Machine-learning estimates, not calculations

monoclinic HfO2 (space group P21/c), As on Hf's site next to a vacancy of Hf by ML-HSE06 (remark: shallow levels aren't counted) => transition level for 0/-3 relative to the VBM 1.8 eV